A fitted model's guesses for real and hypothetical materials:

largely disordered Y3Mg on amorphous Al2O3 with 2 O/nm² between them | ML-r²SCAN (remark: a learned potential made the glass; this method failed a lab check) | effective work function 3.2 eV
ScTc3Sb (space group I4mm), (001) surface plane | an ML model of the study of adsorption in HSE06+D4 (starting from r²SCAN's structures) | adsorption energy E_ads of CH3 calculated using HSE06 with the D4 dispersion correction 0.3 eV
NaCrBr4 (space group P2/c), neutral Br vacancy, Br-rich | ML-r²SCAN+rVV10 | ΔEf 2.2 eV
Rh2Si2Se (space group P-3m1), (0001) surface plane | ML-r²SCAN+rVV10 | WF 5.5 eV
Ag2Cr2SeO6 (space group C2/m) | ML-r²SCAN | estimated E_gap 1.5 eV
CoTi gate electrode on amorphous zirconia, with 7 interfacial O atoms per nm² | ML-r²SCAN (remark: a learned potential made the glass) | work of separation W_sep without relaxation 3.7 J/m2
Na4WO5 (space group P-1), O monovacancy (VO), in the growth that favours it most | ML-r²SCAN with HSE06 band edges (remark: further charges may be stable) | formation energy for EF in the middle of the band gap -0.4 eV
AgIn5Se8 (space group P-42m), Pm incorporated on the Ag sublattice (PmAg) | ML-r²SCAN+rVV10 with HSE06 band edges (remark: further charges may be stable; 4f levels left out) | donor level (0/+) above Ev 1.2 eV
CoIrSi (space group Pnma) | ML-r²SCAN | elastic shear modulus 93 GPa
Cd3Ge3Te8S3 (space group P-1) | ML-r²SCAN+rVV10 | elastic shear modulus 11 GPa
K4Nb9O16 (space group Fmm2) | ML-r²SCAN (remark: without LO-TO splitting) | highest phonon wavenumber at q = 0 (without LO–TO splitting) 712 cm^-1
SrAl2Si2S8 (space group P-3c1) | ML-r²SCAN | hole effective mass 2.6 mₑ
ReCoNi2 (space group Cmcm), (001) surface plane | ML-r²SCAN | specific surface energy 2.6 J/m2
Ca3B6O11F2 (space group P21), neutral Ca monovacancy (VCa), Ca-rich | ML-r²SCAN | ΔEf 11.1 eV
Pm-3m RbHgF3(100) on F-43m DyNiSb(110) | ML-r²SCAN+rVV10 with HSE06 band edges (remark: 4f levels left out) | valence band discontinuity ΔEv (positive if higher in RbHgF3) -2.3 eV
Ca2Ce5Ge2As2P12Ru23 (space group P1) | ML-r²SCAN | bulk modulus 172 GPa